# Surrogate-model predictions for real and hypothetical materials (not calculations)

| Compound | Theory | Energy per unit area to separate the interface into unrelaxed slabs [J/m2] |
|---|---|---|
| SnSe monolayer contacted by 1T-TaSe₂ | ML-r2SCAN+rVV10 | 0.39 |
| arsenene monolayer contacted by Ni (111) | ML-r2SCAN+rVV10 | 1.70 |
| GeS monolayer contacted by Al (100) | ML-r2SCAN+rVV10 | 0.58 |
| Bi₂Te₃ monolayer contacted by Co (101̄0) | ML-r2SCAN+rVV10 | 2.18 |
| MoTe₂ monolayer contacted by Sb (011̄2) | ML-r2SCAN+rVV10 | 0.37 |
| TiS₃ monolayer contacted by AuIn₂ (111) | ML-r2SCAN+rVV10 | 0.55 |
| WSe₂ monolayer contacted by Cr (110) | ML-r2SCAN+rVV10 | 1.42 |
| monolayer Bi2Se3 on Ag(110) | ML-r2SCAN+rVV10 | 0.84 |
| SnS₂ monolayer contacted by Pt₃Sn (111) | ML-r2SCAN+rVV10 | 1.25 |
| TiS₃ monolayer contacted by Cd (0001) | ML-r2SCAN+rVV10 | 0.56 |
| PtSe₂ monolayer contacted by Ru (101̄0) | ML-r2SCAN+rVV10 | 2.58 |
| BiOBr monolayer contacted by PtTe₂ | ML-r2SCAN+rVV10 | 0.22 |